Ba2CaSr4 (R-3m) by ML-r²SCAN => R at λ = 450 nm 55.2 %
FeCuGa2O6 (R3) by ML-r2SCAN+U and HSE06 => maximum d_33 over all directions 5.3 pC/N
Cu3Cr12Ag (P4/mmm) by ML-r²SCAN => interband ε_2 at 2 eV 21.1
MnSiF6 (R-3) by ML-r2SCAN+U and HSE06 => electronic polarisability 5.75 Å³ per formula unit